Machine-learning estimates, not calculations

With ML-predicted HSE06, we obtain for Te on the O sublattice in the first coordination shell of one Ti atom in place of a host Hf atom in HfO2 in Pca21 a pair binding energy (Te_O(0) + Ti_Hf(-2) → Te_O–Ti_Hf(-2)) of 0.93 eV.